Estimates, from a fitted model

> what's the room-temperature ML-estimated Debye temperature Θ_D of LaP12Rh4 [Im-3]?
554 K
The tabulated ML-estimated Debye θ of Nd2Ge2O7 is 416 K.
Fe₀.₆₉Ni₀.₃₁ displays an ML-estimated Debye θ of 370 K.
Just to confirm, the room-temperature ML-estimated Debye θ of cubic NbMn [Pm3̄m] is 490 kelvins.